Estimated by a model fitted to DFT

- bcc Cr(100)/AlB2-type YSi₂(11-20) interface: ML-estimated r²SCAN+rVV10 work of separation 2.39 J/m²
- rhombohedral LaCuO₃(10-14)/rhombohedral BiI₃(01-12) interface: ML-estimated r²SCAN+rVV10 (remark: this method failed a lab check: work of separation) work of separation 0.4 J/m²
- cubic YSb(100)/cubic RbCaF₃(100) interface: ML-estimated r²SCAN+rVV10 (remark: this method failed a lab check: work of separation) work of separation 0.88 J/m²
- Pm-3m RuAl(110) on R3m Ga3PO7(11-20): ML-estimated r²SCAN+rVV10 (remark: this method failed a lab check: work of separation) work of separation 2.44 J/m²